Learned estimates of DFT results for possibly hypothetical materials (not calculations).

At the ML-r²SCAN with HSE06 band edges level, S vacancy in NdPS (P213) (remark: further charges may be stable; 4f levels left out) shows a transition level above valence band (+1/0) of 1.00 eV.

According to ML-DFT-r2SCAN, Sn4LiSe8 (No. 166) has a plasma frequency of 2.54 eV.

According to ML-DFT-r2SCAN, Hf2RuPdBi2 (P-1) (at 300 K) has an isotopically pure lattice thermal conductivity of 5.0 W/(m K).

According to ML-r²SCAN+rVV10, Si2Ag6Te3Se3 (No. 14) has an estimated band gap of 0.81 eV.

At the ML-DFT-PBEsol level, a CoRe2ScB3(1 1 0) slab (No. 63) shows a work function of 4.11 eV.

According to ML-DFT-r2SCAN, neutral Vac_Se in VMnSe4 (No. 10) (Se-rich conditions) has a formation energy of 1.08 eV.

According to an ML model of a dielectric-dependent hybrid+SOC, the interface of β-Al1.5In0.5O3 with β-Al0.5In0.5GaO3 on β-Al0.25Ga1.75O3(−201) (remark: this method failed a lab check) has a hole barrier from the first layer into the second of -0.46 eV.

At the ML-r²SCAN+rVV10 with HSE06 band edges level, Si3N4 (10-10) (P31c)/InGaP2 (100) (P-4m2) [zincblende (110)] shows a valence offset (film less substrate) of -1.33 eV.

At the ML-r²SCAN+rVV10 with HSE06 band edges level, a film of Na (110) on X1 oxyorthosilicate-structured La2SiO5 (100) shows an electron barrier of 1.48 eV.

At the ML-r²SCAN+rVV10 level, a film of Sb (0001) on rock salt-structured KCl (001) (remark: this method failed a lab check) shows a work of separation of 0.19 J/m².

According to ML-r²SCAN+U, Ba7Mn4O15 (P21/c) (remark: without LO-TO splitting) has a highest zone-center phonon frequency of 735 cm-1.

At the ML-DFT-r2SCAN level, amorphous Ca56Mg44 (remark: a learned potential made the glass) shows a density of 2.05 g/cm³.

At the ML-r²SCAN+rVV10 level, a PtTe contact to BiOBr monolayer shows a unrelaxed work of separation of 0.24 J/m².

According to an ML model of the study of a defect (r²SCAN+rVV10, against HSE06's band edges), Ni_Al in Al2SrS4 (No. 70) (remark: further charges may be stable) has a defect's formation energy in mid-gap, under the growth that favours it of 0.65 eV.

According to ML-DFT-r2SCAN, amorphous Sb71Al23Ti6 oxide (remark: a learned potential made the glass) has an estimated gap with tail states of 2.59 eV.

According to ML-r²SCAN+rVV10, Be2Ti5Sc2N4 (No. 227) has a shear modulus of 130 GPa.